Estimates from a network trained on simulations for possibly hypothetical materials (not simulated directly).

We ran ML-r²SCAN+rVV10 on ScSbTe3 (#160) (at T = 300 K) and found that its lattice thermal diffusivity is 1.83 mm²/s.